ML-r2SCAN+U predicts that HoZnRuO5 in #15 (remark: without LO-TO splitting) has a highest-frequency Γ mode without LO–TO splitting of 775 cm-1.
ML-r2SCAN+rVV10 predicts that Rb2ReCl6 in #225 (remark: without LO-TO splitting) has a highest-frequency Γ mode without LO–TO splitting of 341 cm-1.
ML-PBE0 predicts that potassium perrhenate in #36 (remark: without LO-TO splitting) has a highest-frequency Γ mode without LO–TO splitting of 1021 cm-1.
ML-r2SCAN predicts that BaSr2Nd6O12 in #174 (remark: without LO-TO splitting) has a highest-frequency Γ mode without LO–TO splitting of 587 cm-1.